Surrogate-model predictions

Calculations on the 1NN complex of the Na_i defect with the Te_Si substitutional defect in c-Si with surrogate HSE06 (remark: shallow levels aren't counted) yield a position of the +3/+2 level above the VBM of 0.23 eV.
With estimated HSE06, we obtain for O at an interstitial site and a single Li atom replacing B side by side in cubic BN (remark: shallow levels aren't counted) a ε(-1/-2) referenced to the valence band edge of 2.31 eV.
With surrogate HSE06, we obtain for F on O's site next to interstitial K in quartz (SiO2) (P3221) (remark: shallow levels aren't counted) a (+2/0) level measured from the valence band maximum of 3.86 eV.
With ML-estimated HSE06, we obtain for the nearest-neighbour pair of the O_i defect and the Na_C substitutional defect in 4H-SiC (remark: shallow levels aren't counted) a +2/+1 ionization level above the VBM of 0.65 eV.
With surrogate HSE06, we obtain for Se occupying one O site with substitutional La on the Be site as its nearest neighbour in wurtzite BeO (P63mc) (remark: shallow levels aren't counted) a -1/-2 thermodynamic level (from VBM) of 9.34 eV.
With ML-HSE06, we obtain for O replacing a Hf atom paired with a vacancy on the O site in polar orthorhombic HfO2 (remark: shallow levels aren't counted) an energy of the -5/-6 transition above the valence band top of 5.71 eV.
Calculations on Fe on Al's site next to Ge on Al's site in alpha-Al2O3 (R-3c) with ML-estimated HSE06 (remark: shallow levels aren't counted) yield a thermodynamic -3/-4 level above the valence band of 8.03 eV.
With ML-estimated HSE06 hybrid DFT, we obtain for a complex of interstitial lithium and interstitial vanadium in beta-Ga$_2$O$_3$ (remark: shallow levels aren't counted) an E(+2/+1) - E$_{VBM}$ of 3.58 eV.
Calculations on a complex of C substituting for S and Ge substituting for Mo in 2H-MoS2 (P63/mmc) with ML-predicted HSE06 (remark: shallow levels aren't counted) yield a transition level above valence band (-1/-2) of 0.92 eV.
With ML-HSE06, we obtain for Re occupying one Ga site and P at a site normally held by Ga side by side in ZB GaAs (remark: shallow levels aren't counted) a +1/0 level relative to the VBM of 0.91 eV.
Calculations on the La_Hf-Mn_Zr pair in HfZrO4 (Pc) (an ordered alloy) with ML-estimated HSE06 (remark: shallow levels aren't counted) yield a +1/0 thermodynamic level (from VBM) of 0.89 eV.
With ML-estimated HSE06, we obtain for a C interstitial paired with interstitial H in wurtzite AlN (remark: shallow levels aren't counted) a (-1/-3) level measured from the valence band maximum of 5.03 eV.